Estimates, from a fitted model

Columns: ML-estimated formation energy [eV/atom]; ML-estimated incompressibility [gigapascals]; ML-estimated Debye temperature θ_D [K]; ML-estimated heat conductivity [W/m·K]; ML-estimated highest phonon frequency [wavenumbers]
Ba2Ga8SnSe15 is -1.0 36 215 0.58 298
Cl6 Ge1 S2 (P2$_{1}$/c) is -0.65 7.9 149 1.23 536
Fe1 Nd1 O7 Ru2 is -1.9 180 441 3.68 722
SrRh2O4 is -1.7 170 419 5.2 609
Fe1 Sc1 is -0.16 100 391 21.6 256
As1 H3 Mn1 O5 is -1.5 54 394 2.26 2479
Br12 Nd3 Rh1 is -1.8 25 156 0.489 224
Br3 Lu1 is -2.1 18 136 1.48 209
B1 Cl1 O1 is -1.9 10 243 5.2 1597
S9 Sb8 is -0.28 27 205 1.36 308
O7 Pr2 Ti2 is -3.6 170 500 1.76 773
O4 Se1 is -0.20 10 194 3.30 1125
Ca15 Ni3 V1 Zn9 is -0.22 38 258 9.0 241
Ba3 Br1 S4 Yb1 is -2.4 45 220 1.19 314
Cd2 Eu1 is -0.37 38 170 18.7 137
Cu1.85Ni0.15O is -0.64 120 202 3.61 622